B2Rh4O9 (#150), temperature: 300 by ML-DFT (r2SCAN) => mean lattice thermal conductivity with one isotope of each element at 300 K by the Boltzmann equation in r2SCAN 22.1 W/(m K)